Estimated by a model fitted to DFT

Calculations on a cubic Au(100)/tetragonal Mo$_3$B$_2$(201) stack with ML-predicted r2SCAN+rVV10 yield a work of separation of 3.16 J/m^2. Calculations on a hexagonal TiB$_2$(10-11)/orthorhombic ScAlN$_2$(010) [wurtzite (10-10)] stack with ML-predicted r2SCAN+rVV10 (remark: this method failed a lab check: work of separation) yield a work of separation of 2.43 J/m^2. Calculations on Ni(111)/Li-terminated LiAlO$_2$(101) with ML-predicted r2SCAN+rVV10 (remark: this method failed a lab check: a work of adhesion's change between two substrates) yield a work of separation of 0.82 J/m^2. Calculations on a tetragonal CoPt(001)/orthorhombic PdGe(011) stack with ML-predicted r2SCAN+rVV10 yield a work of separation of 2.97 J/m^2. With ML-predicted r2SCAN+rVV10, we obtain for a cubic LaS(100)/tetragonal Ti$_4$O$_5$(001) stack a work of separation of 1.21 J/m^2. Calculations on a cubic Ni$_3$Si(100)/orthorhombic ZnSb(100) stack with ML-predicted r2SCAN+rVV10 (remark: this method failed a lab check: work of separation) yield a work of separation of 3.11 J/m^2. With ML-predicted r2SCAN+rVV10, we obtain for a hexagonal Ti$_2$GaN(0001)/orthorhombic HfSi(210) stack a work of separation of 3.9 J/m^2. With ML-predicted r2SCAN+rVV10, we obtain for Cmcm BaPd(010) on P4/mmm TiAl(101) a work of separation of 1.22 J/m^2.